Learned estimates of DFT results for known or invented materials (not first-principles results):

BaO-terminated cubic perovskite-type BaSnO3(001) with a Cu3Au(111) overlayer by ML-r2SCAN+rVV10 (remark: this method failed a lab check) => work of separation 0.73 J/m²
palmierite-type Sr3V2O8(0001) on a monoclinic CaGa4O7(20-1) substrate by ML-r2SCAN+rVV10 with HSE06 band edges => valence offset (film less substrate) -0.34 eV